Machine-learning estimates, not calculations

Formula  Space group  Case  Functional  Remark  Result
GeO2  P3121  Mo migration by the interstitial mechanism, α-quartz, charge +3  ML-predicted HSE06  -  diffusion barrier 1.13 eV
tetragonal ZrO2  -  Mn_int carrying total charge 0  ML-predicted r2SCAN  -  migration barrier 1.6 eV
4H-SiC  -  F_C-Te_C complex  ML-HSE06  -  pair binding energy (F_C(-1) + Te_C(0) → F_C–Te_C(-1)) 2.01 eV
α-quartz SiO2  -  Te on the O sublattice adjacent to one Na atom in an interstitial position  ML-predicted HSE06  shallow levels aren't counted  CBM-referenced depth of ε(+1/-1) 1.72 eV
GaP  F-43m  interstitial Sb diffusion, zinc-blende, charge -1  ML-estimated r2SCAN  -  diffusion barrier 0.87 eV
HfZrO4  Pc  Zr at a Hf site beside a B_Zr substitution, an ordered alloy  surrogate HSE06  shallow levels aren't counted  transition level above valence band (+2/+1) 0.61 eV
monoclinic HfO2  P21/c  interstitial N next to interstitial N  surrogate HSE06  shallow levels aren't counted  -2/-4 transition level relative to the CBM (downward) 1.59 eV
cubic BAs  F-43m  complex of one N atom in an interstitial position and a vacant As site at nearest-neighbour separation  ML-HSE06  shallow levels aren't counted  ε(+1/0) referenced to the valence band edge 0.16 eV
CuAu-I ordered InGaAs2  P-4m2  tungsten replacing a gallium atom paired with the gallium vacancy, an ordered alloy  ML-predicted HSE06  shallow levels aren't counted  transition level above valence band (+1/0) 0.06 eV
zinc-blende ZnS  -  gallium atom occupying a zinc site paired with a hydrogen atom at an interstitial site  ML-HSE06  -  binding energy (positive if they attract) (Ga_Zn(+1) + H_i(+1) → Ga_Zn–H_i(+2)) -0.38 eV
BN  F-43m  complex of one F atom in an interstitial position and the Sc_B substitutional defect at nearest-neighbour separation  estimated HSE06  -  complex binding energy with E_F at mid-gap 1.05 eV
TiO2  P42/mnm  0 state of Fe(Ti) diffusing via V(Ti), rutile  ML-estimated HSE06  -  long-range migration barrier 1.86 eV
wurtzite ZnO  -  C_Zn-La_Zn complex  ML-estimated HSE06  shallow levels aren't counted  +3/+1 level relative to the VBM 1.7 eV
2H-MoS2  -  Cl substituting for S adjacent to the Cu interstitial  ML-HSE06  shallow levels aren't counted  thermodynamic 0/-1 level above the valence band 1.42 eV
cubic Sc2O3  Ia-3  As on Sc's site next to N on O's site  surrogate HSE06  shallow levels aren't counted  transition level for +6/+5 relative to the VBM 0.57 eV
zinc-blende GaAs  -  Nb_Ga-Se_As complex  ML-estimated HSE06  shallow levels aren't counted  ε(+2/+1) − E_V 0.16 eV
hafnon, HfSiO4  -  single I atom replacing O with Ga occupying one Hf site as its nearest neighbour  ML-predicted HSE06  -  reaction energy gain for Ga_Hf(0) + I_O(+2) → Ga_Hf–I_O(+2) 2.29 eV
wurtzite BeO  -  C on O's site next to interstitial Ni  surrogate HSE06  shallow levels aren't counted  CBM-referenced depth of ε(-1/-2) 2.61 eV
2H-WS2  P63/mmc  Ag substituting for W with Mg on the W sublattice as its nearest neighbour  ML-HSE06  -  binding energy with the Fermi level at the conduction band's bottom -1.31 eV
α-Al2O3  -  substitutional Ga on the Al sublattice next to a Ta_Al substitution  surrogate HSE06  shallow levels aren't counted  E_C − ε(-2/-3) 0.19 eV
tetragonal SrTiO3  -  +3 state of P atom at an interstitial site  surrogate r2SCAN  -  rate-limiting migration barrier 1.21 eV
wurtzite GaN  -  Na_Ga-V_Ga complex  ML-estimated HSE06  shallow levels aren't counted  -1/-2 charge-state transition energy above the VBM 2.11 eV
beta-Si3N4  P63/m  boron replacing a silicon atom next to a potassium interstitial  ML-estimated HSE06  -  stabilization energy of the pair in B_Si(-1) + K_i(+1) → B_Si–K_i(0) 1.01 eV
MgO  Fm-3m  substitutional sulfur on the oxygen sublattice paired with a nitrogen atom at an interstitial site  ML-estimated HSE06  -  neutral binding energy 0.03 eV